## BaCo2O4 (space group Pmmn)
ML-r²SCAN+U results
energy separation to the next valence band of the same spin: 0.004 eV